According to ML-r2SCAN, Zn8Hg3PtS12 in P1 has a ΔEf of -0.67 eV atom⁻¹.

At the ML-r2SCAN+rVV10 level, K9P4S16Sc in P21212 shows a ΔEf of -1.19 eV atom⁻¹.

According to ML-HSEsol, Cu4F2O23Si10 in C2 has a ΔEf of -2.55 eV atom⁻¹.

At the ML-r2SCAN level, Ba2Nb6Cr3Cu6Pd16Au in I4/mmm shows a ΔEf of -0.31 eV atom⁻¹.

At the ML-r2SCAN level, BaCs2H6Mg in Fm-3m shows a ΔEf of -0.38 eV atom⁻¹.

According to ML-r2SCAN, Cs4NaNp3O12 in Im-3m has a ΔEf of -2.70 eV atom⁻¹.

At the ML-HSE06 level, AgAs2HgLa in P3m1 shows a ΔEf of -0.70 eV atom⁻¹.

According to ML-r2SCAN, AsSc16Se15 in Cm has a ΔEf of -1.80 eV atom⁻¹.

According to ML-r2SCAN, TiCoAl2 in P4/mmm has a ΔEf of -0.48 eV atom⁻¹.

At the ML-r2SCAN level, MgMn4S8 in F-43m shows a ΔEf of -0.93 eV atom⁻¹.

According to ML-r2SCAN+rVV10, Bi8Sb4Te3PIr2S6 in P2/m has a ΔEf of -0.29 eV atom⁻¹.

According to ML-r2SCAN, Ni4PtSe8 in C2/m has a ΔEf of -0.31 eV atom⁻¹.